# Predictions of a model fitted to DFT for materials that may not exist

We ran ML-DFT (r2SCAN) on TlZnP3O9 (space group Pbcm) and found that its static dielectric constant is 9.2.